ML estimates for known or invented materials (not calculations):

[ML-r2SCANh] TiPd2O6 in P42/mnm, tetragonal (remark: without LO-TO splitting): highest Γ-point phonon frequency = 769 1/cm